Estimated by a model fitted to DFT

Q: What does ML-estimated r²SCAN give for Pt interstitial migration in zinc-blende InP (q=+2)?
A: The migration barrier is 1.08 eV.

Task: estimate the ML-r²SCAN result for Ru interstitial migration in monoclinic HfO2 (q=+3).
Answer: migration barrier 3.47 eV

Task: estimate the estimated r²SCAN result for Pt interstitial migration in zinc-blende ZnTe (q=+1).
Answer: migration barrier 0.44 eV

Q: What does ML-estimated r²SCAN give for the Br–vacancy pair moving on the Si sublattice in diamond-cubic Si (q=+1)?
A: The migration barrier is 1.98 eV.

Q: What does ML-predicted r²SCAN give for the S–vacancy pair moving on the Se sublattice in zinc-blende ZnSe (q=+2)?
A: The migration barrier is 1.5 eV.

Q: What does estimated r²SCAN give for F interstitial migration in bulk 2H-WS2 (q=+1)?
A: The migration barrier is 1.26 eV.

Task: estimate the ML-HSE result for Pt migration by the interstitial mechanism in YOF (space group R-3m) (rhombohedral, charge +2).
Answer: migration barrier 1.94 eV

Q: What does ML-HSE give for O migration by the vacancy mechanism in AlAs (space group F-43m) (zinc-blende, on As's site, paired with a vacancy of As, charge +2)?
A: The migration barrier is 2.56 eV.

Q: What does surrogate HSE give for the C–vacancy pair moving on the O sublattice in α-quartz GeO2 (q=0)?
A: The migration barrier is 3.18 eV.

Task: estimate the ML-estimated HSE result for the Co–vacancy pair moving on the C sublattice in 4H-SiC (q=+2).
Answer: migration barrier 4.56 eV

Q: What does ML-predicted HSE give for Fe migration by the interstitial mechanism in SnO2 (space group P42/mnm) (rutile, charge 0)?
A: The migration barrier is 0.38 eV.

Task: estimate the surrogate HSE result for Br migration by the interstitial mechanism in GaSb (space group F-43m) (zinc-blende, charge +1).
Answer: migration barrier 1.14 eV

Task: estimate the surrogate r²SCAN result for Se migration by the vacancy mechanism in HfSiO4 (space group I41/amd) (zircon-type, on O's site, paired with a vacancy of O, charge -2).
Answer: migration barrier 4.52 eV

Q: What does ML-estimated HSE give for Br migration by the interstitial mechanism in CaF2 (space group Fm-3m) (fluorite-type, charge -1)?
A: The migration barrier is 0.84 eV.

Q: What does estimated r²SCAN give for the O–vacancy pair moving on the Ta sublattice in WC-type TaN?
A: The migration barrier is 4.12 eV.

Task: estimate the ML-predicted r²SCAN result for Ge interstitial migration in zinc-blende BAs (q=+1).
Answer: migration barrier 1.63 eV

Q: What does estimated r²SCAN give for the P–vacancy pair moving on the Co sublattice in fluorite-type CoSi2?
A: The migration barrier is 3 eV.

Q: What does ML-r²SCAN give for W migration by the interstitial mechanism in LiTaO3 (space group R3c) (rhombohedral, charge +2)?
A: The migration barrier is 2.16 eV.

Q: What does surrogate HSE give for S migration by the interstitial mechanism in GaP (space group F-43m) (zinc-blende, charge -2)?
A: The migration barrier is 1.21 eV.

Q: What does surrogate HSE give for B interstitial migration in orthorhombic YF3 (q=+3)?
A: The migration barrier is 0.92 eV.

Task: estimate the ML-predicted HSE result for Ni migration by the interstitial mechanism in TiO2 (space group I41/amd) (anatase, charge +1).
Answer: migration barrier 0.77 eV

Q: What does ML-predicted HSE give for the Se–vacancy pair moving on the O sublattice in θ-Al2O3 (q=+2)?
A: The migration barrier is 2.67 eV.

Q: What does ML-predicted r²SCAN give for vanadium interstitial migration in bulk 2H-WSe2 (q=+2)?
A: The migration barrier is 1.33 eV.

Task: estimate the surrogate r²SCAN result for the Ge–vacancy pair moving on the C sublattice in rock-salt TaC.
Answer: migration barrier 4.01 eV